Estimated by a model fitted to DFT

## SrCaSn(100) on top of InGaSb2(100) [zincblende (110)]
estimated r2SCAN+rVV10 results
work of separation: 0.99 J/m²